Estimates for ideal, clean interfaces

According to ML-estimated r2SCAN+rVV10, the tetragonal BaTiO$_3$(100)/PbClF(001) interface has an interfacial work of separation of 0.79 J/m2.